| formula | symmetry | theory | electronic contribution to the dielectric constant |
|---|---|---|---|
| Sr2CoNiSnTe2O12 | P-1 | ML-r2SCAN+U and HSE06 | 3.50 |
| ScSiTe₃ | No. 162 | ML-DFT (r2SCAN) | 9.3 |
| NaNdMnWO₆ | No. 17 | ML-hybrid DFT (HSE06) | 4.18 |
| Rb₃MoO₃F₃ | No. 6 | ML-DFT (r2SCAN) | 2.44 |